ML-HSE06 predicts that Sr$_4$AsSe$_2$Cl in I4/mmm has a predicted lowest direct bandgap of 1.9 eV.
ML-r2SCAN+rVV10 gives Y$_2$CuSnTe$_6$ in P1 a density ρ of 6.0 g/cm^3.
ML-r2SCAN+U and HSE06 gives NiFeNbO6 in P42nm a hydrostatic d coefficient magnitude of 1.2 pC/N.
ML-r2SCAN predicts that Ba$_2$Cu$_6$SiB in R$\bar{3}$m has an RMS Fermi velocity of 4.2 ×10⁵ m/s.
ML-r2SCAN gives Ba$_2$PdSe$_3$ in Immm a predicted lowest direct bandgap of 0.6 eV.
ML-r2SCAN predicts that Sc$_3$Ti$_3$ZnCo$_4$Cu in P$\bar{6}$ has a ρ$_{0λ}$ product of 23 ×10⁻¹⁶ Ω m².
ML-r2SCAN gives Ti$_3$Rh$_2$In$_3$ in P$\bar{6}$2m a Debye temperature θ$_D$ of 361 K.
ML-r2SCAN gives Ti$_2$Ta$_2$O$_9$ in C2/m an atomization energy per atom of 7.1 eV atom⁻¹.
ML-r2SCAN gives NiTa$_3$C$_2$As$_2$ in P3m1 a D(E$_F$) of 0.30 per eV per atom.
ML-r2SCAN+U predicts that Cu2CaSiO5 in C2/m has a c$_V$(298 K) of 0.60 J/g·K.
ML-r2SCAN predicts that Pt6ZnCd2 in R-3m has a D(E$_F$) of 0.56 per eV per atom.
ML-r2SCAN gives AlFe$_6$Co$_3$ in Cmmm a reflectance (λ = 550 nm) of 54 %.
ML-r2SCAN+U+rVV10 predicts that (NH$_4$)$_2$VO(Ni$_2$O$_7$) in P4bm has an electron mass m* in the basal (ab) plane of 13 m₀.
ML-r2SCAN predicts that KSn$_2$ in I$\bar{4}$m2 has a Debye temperature θ$_D$ of 171 K.
ML-r2SCAN+U predicts that U(PO$_4$)Br in Cmcm has a predicted lowest direct bandgap of 1.5 eV.
ML-r2SCAN+rVV10 shifted to the HSE06 gap predicts that ZrGeTe$_4$ in Cmc2$_1$ has a static index of refraction (electronic only) of 3.7.
ML-r2SCAN predicts that ZnCo2Ni6W in P-4m2 has a stiffness matrix element C$_{44}$ of 139 GPa.
ML-r2SCAN gives K$_2$UCu$_3$ClO$_5$ in Cc a r2SCAN band gap before spin-orbit correction of 1.1 eV.
ML-HSE06 predicts that substitutional Li on the Mg site in LaMg$_3$Bi$_3$ in R$\bar{3}$ (remark: further charges may be stable) has a (0/−1) level's depth below the conduction band minimum of 1.0 eV.
ML-r2SCAN+rVV10 gives Ba$_2$Ir$_3$MgSb$_4$ in P$\bar{4}$m2 an Im ε$_{inter}$ at ħω = 1.5 eV of 13.
ML-r2SCAN+rVV10 gives CsSiSe$_3$ in Cc a minimum lattice thermal conductivity of 0.29 W/(m K).
ML-r2SCAN predicts that Be2SeS in P3m1 (at 300 K) has a κ$_L$ along c of 57 W/(m K).
ML-r2SCAN gives BiNbSn in P$\bar{6}$2m an Im ε$_{inter}$ at ħω = 3 eV of 23.
ML-r2SCAN predicts that AlNi$_9$In$_2$ in P4/mmm has an energy span of the magnon dispersion of 475 meV.
ML-r2SCAN predicts that Ca4In6SnCl18 in P-1 has a net magnetic moment μ of 0.00 μB/atom.
ML-r2SCAN shifted to the HSE06 gap predicts that Cs3GeBr2 in Cmcm has a Δn at 589 nm of 0.6.
ML-r2SCAN predicts that Ni$_3$Al$_2$O$_6$ in P2$_1$/c has a V/N of 9.0 Å³ per atom.
ML-r2SCAN gives Ba$_3$SeO$_5$Cl$_2$ in Cmcm a refractive index n of 1.7.
ML-r2SCAN predicts that Ba4Cu3In in Pmm2 has an Im ε$_{inter}$ at ħω = 0.75 eV of 34.
ML-r2SCAN predicts that LaCuTe$_2$ in I$\bar{4}$2d has a V/N of 30 Å³ per atom.
ML-r2SCAN gives CuBa in I4/mcm an Im ε$_{inter}$ at ħω = 0.5 eV of 47.
ML-r2SCAN gives a (001) slab of YPt$_2$Ge$_2$ in I4/mmm an isotropic surface stress f (tensile positive) of 1.0 N/m.